Q: What does ML-r²SCAN give for the (011) surface plane of Ag<sub>2</sub>S<sub>3</sub>SeSiZn in P1, triclinic?
A: The surface energy is 0.34 J/m².

Task: estimate the ML-r²SCAN result for the Ga–Ag exchange defect in AgCu<sub>4</sub>Ga in F-43m, cubic (charge: 0).
Answer: formation energy of a close antisite pair 0.18 eV

Q: What does ML-r2SCAN+rVV10 with HSE06 band edges give for orthorhombic MgB<sub>7</sub>(010) on top of hexagonal InN(10-10)?
A: The valence band offset (MgB<sub>7</sub> relative to InN) is 0.67 eV.

Task: estimate the ML-r2SCAN with hybrid band edges result for a-Zr<sub>0.8</sub>Si<sub>0.2</sub>O<sub>2</sub> on SiGe<sub>3</sub> (remark: a learned potential made the glass; this method failed a lab check).
Answer: conduction band offset (Zr<sub>0.8</sub>Si<sub>0.2</sub>O<sub>2</sub> relative to SiGe<sub>3</sub>) 2.06 eV

Task: estimate the ML-r2SCAN+rVV10 result for Se as a dilute alloying solute in Ga in R-3m, rhombohedral.
Answer: solution enthalpy referenced to the pure solute element 0.51 eV

Task: estimate the ML-r²SCAN result for Mg<sub>3</sub>S<sub>4</sub>Zr in Pca2<sub>1</sub>, orthorhombic.
Answer: electron band mass 0.72 m0

Task: estimate the ML-r2SCAN+rVV10 result for amorphous Zn44Ge35Si21 oxide (remark: a learned potential made the glass).
Answer: mass density 4.26 g/cm³

Task: estimate the ML-r2SCAN+rVV10 result for amorphous aluminum oxynitride (N/(N+O) = 0.56) (remark: a learned potential made the glass).
Answer: Young modulus 206 GPa